Within ML-DFT-r2SCAN, largely disordered Ni₃Hf on an amorphous silica substrate (remark: a learned potential made the glass) is found to have an unrelaxed Wad of 2.4 J/m².

Within ML-DFT-r2SCAN, a (101)-oriented orthorhombic SnAsP surface (space group #55) (from the bulk band edges) is found to have a valence band maximum below the vacuum level of 5.0 eV.

Within ML-r2SCAN+rVV10, Ca6P2NCl3 (space group C2/m) is found to have an estimated E_gap of 2.0 eV.

Within ML-r2SCAN+rVV10, amorphous P77Nb23 oxide (remark: a learned potential made the glass) is found to have a mass density ρm of 3.1 g/cm3.

Within ML-DFT-r2SCAN, the (011) surface of Ca3FeO4 (space group Pmmm) is found to have a γ_surf of 0.9 J/m².

Within ML-DFT-r2SCAN, the Co host with Tl solute at T = 400 K is found to have a segregation free energy at grain boundaries (ΔF_seg) of -0.9 eV.

monoclinic Na₃VHg₂O₆ (space group #12) was studied in ML-DFT-HSE06, where its estimated E_gap equals 2.5 eV.

Within ML-DFT-r2SCAN, a (121) slab of orthorhombic ZnCr₂O₄ (zinc chromite) (space group #62) is found to have a valence band maximum below the vacuum level of 5.0 eV.

Within ML-DFT-PBEsol, tetragonal Ni₉AgPd₂ (space group #139) is found to have an intrinsic resistivity at 300 K of 3.6 μΩ·cm.

orthorhombic Cu₂H₂O₄Pb (space group #19) was studied in ML-r2SCAN and r2SCAN+rVV10, where its static εr equals 13.

Within ML-r2SCAN with HSE06 band edges, the ZrCu₅/germanium (111) contact (remark: this method failed a lab check) is found to have an electron barrier height of 0.4 eV.

Within ML-DFT-r2SCAN, cubic La₆Al₂CN (space group #225) is found to have a plasma energy of 3.0 eV.